Ag (100)/1L-GeS contact
functional: ML-r2SCAN+rVV10 with HSE06 band edges
remark: this method failed a lab check
Schottky barrier Φn: 0.78 eV

tetragonal Lu2FeGe4Ru3 [I41/acd]
functional: ML-r2SCAN
ΔEf: -0.56 eV/atom

Sr6Mn8Ge3Te18Se2 [P1]
functional: ML-HSE06
remark: without LO-TO splitting
highest optical phonon frequency at Γ: 253 cm⁻¹

triclinic Sr5Se3O2 [P1], V(Se)
functional: ML-HSE06
remark: further charges may be stable
E(+/0) - E_VBM: 2.78 eV

Cu3Al (001)/KBr (100), coincidence cell 2
functional: ML-r2SCAN+rVV10 with HSE06 band edges
remark: this method failed a lab check
Schottky barrier Φn: 2.52 eV

a-Mg0.7Sr0.3O/GaN stack
functional: ML-r2SCAN with hybrid band edges
remark: a learned potential made the glass; this method failed a lab check
conduction-band offset ΔEc (insulator minus the semiconductor): 1.15 eV

CdSe0.0625Te0.9375/Hg0.5Mg0.5S0.25Te0.75 heterojunction on CdTe(001)
functional: ML-HSE06 + SOC
remark: this method failed a lab check
CBO (second layer relative to the first layer): -0.29 eV

amorphous As43K35B22 oxide
functional: ML-r2SCAN with HSE06's shift
remark: a learned potential made the glass; this method failed a lab check
estimated Eg (Tauc): 4.80 eV

Al0.1875Ga0.8125As/In0.5625Ga0.4375P on InP(001)
functional: ML-HSE06 + SOC
remark: this method failed a lab check
CBO (second layer relative to the first layer): 0.10 eV

β-Al1.25In0.25Ga0.5O3/β-Al0.75In0.5Ga0.75O3 heterojunction on β-Al0.25In0.25Ga1.5O3(010)
functional: an ML model of a dielectric-dependent hybrid + SOC
remark: this method failed a lab check
VBO (first layer relative to the second layer): -0.16 eV

tetragonal AgMgTaO4 [I-4], Tb(Mg)
functional: ML-HSE06
remark: further charges may be stable; 4f levels left out
E(+/0) - E_VBM: 3.54 eV

monoclinic MgIrF6 [C2/m]
functional: ML-r2SCAN
modulus of rigidity: 26.0 GPa

amorphous Si21Ge6Te73
functional: ML-r2SCAN+D3
remark: a learned potential made the glass
energy of formation (E_form): 0.05 eV/atom

GaGeSbSe glass (atomic ratio Ga:Ge:Sb:Se = 10:28:20:42)
functional: ML-r2SCAN+rVV10
remark: a learned potential made the glass
formation energy relative to the pure elements: -0.17 eV/atom

AuZn (110)/MgTa2O6 (100)
functional: ML-r2SCAN+rVV10 with HSE06 band edges
remark: this method failed a lab check
Schottky barrier Φn: 0.55 eV

6H SiC (10-10) deposited on PbTe (110), coincidence cell 3
functional: ML-r2SCAN+rVV10 with HSE06 band edges
VBO (film relative to the substrate): -1.14 eV

CdAs4O7 [C2/c], (111) surface
functional: ML-r2SCAN
specific surface energy: 0.23 J m-2

Al17O21N3 [P1], Ti on Al's site
functional: ML-r2SCAN with HSE06 band edges
remark: further charges may be stable
E(+/0) - E_VBM: 3.31 eV

NbSe2 (0001)/Nb3Sn (111) interface
functional: ML-r2SCAN+rVV10
remark: this method failed a lab check
work of separation: 2.47 J m-2

rhombohedral GeVTe3 [R-3], at a temperature of 300 K
functional: ML-r2SCAN+rVV10
lattice thermal conductivity without isotope scattering: 6.2 W/(m·K)

tetragonal La4Ag2O [I4/mmm]
functional: ML-r2SCAN+rVV10
modulus of rigidity: 20.5 GPa

amorphous Nb55Zr36Ti9 oxide
functional: ML-r2SCAN with HSE06's shift
remark: a learned potential made the glass; this method failed a lab check
estimated Eg (Tauc): 4.24 eV

monoclinic Ba4LaIr3O12 (010) surface [C2/m]
functional: ML-r2SCAN
specific surface energy: 0.94 J m-2

trigonal SrPdIrO6 [P-31c]
functional: ML-r2SCAN
effective mass (holes): 5.6 m_e